Formula, Theory, Remark, Static relative permittivity
amorphous La₀.₆Si₀.₄O₁.₀₁₆N₀.₄₅₆, ML-r2SCAN meta-GGA, a learned potential made the glass, 19.7
amorphous Si68B32 oxynitride with 22% N, ML-r2SCAN meta-GGA, a learned potential made the glass, 4.33
amorphous Sc₉Si₃₁O₄₂H₁₈ (ρ = 2.658 g/cm³), ML-r2SCAN meta-GGA, a learned potential made the glass, 7.26
amorphous (Al₂O₃)₀.₃₃₆(Bi₂O₃)₀.₂₆₄(TeO₂)₀.₄, ML-r2SCAN meta-GGA, a learned potential made the glass, 16.2
amorphous In76Zn10Ga8Si6 oxide, ML-r2SCAN meta-GGA, a learned potential made the glass, 14.9
amorphous Zr69Bi18Ta7Ti6 oxide, ML-r2SCAN meta-GGA, a learned potential made the glass, 24.8
amorphous (Al₂O₃)₀.₄₄₈(SiO₂)₀.₂₅₄(TiO₂)₀.₂₅₄(Ta₂O₅)₀.₀₄₅, ML-r2SCAN meta-GGA, a learned potential made the glass, 10.0
amorphous Si₀.₉₃B₀.₀₇O₁.₄₅₄N₀.₃₄₁, ML-r2SCAN meta-GGA, a learned potential made the glass, 4.45
amorphous Si57Ge37Ba6 oxide, ML-r2SCAN meta-GGA, a learned potential made the glass, 5.26
amorphous Si78La22 oxynitride with 63% N, ML-r2SCAN meta-GGA, a learned potential made the glass, 12.0
amorphous Si67Y23B10 oxynitride with 41% N, ML-r2SCAN meta-GGA, a learned potential made the glass, 9.1
amorphous (Ga₂O₃)₀.₉₃(Lu₂O₃)₀.₀₄(La₂O₃)₀.₀₃, ML-r2SCAN meta-GGA, a learned potential made the glass, 11.8
amorphous La₄Se₉₆, ML-r2SCAN meta-GGA, a learned potential made the glass, 9.3
amorphous (ZnO)₀.₄₃₈(HfO₂)₀.₄₃₈(In₂O₃)₀.₁₂₄, ML-r2SCAN meta-GGA, a learned potential made the glass, 16.9
amorphous Fe55Al34Ca11 oxide, ML-r2SCAN meta-GGA, a learned potential made the glass, 12.1
amorphous (Ga₂O₃)₀.₆(Ta₂O₅)₀.₄, ML-r2SCAN meta-GGA, a learned potential made the glass, 13.1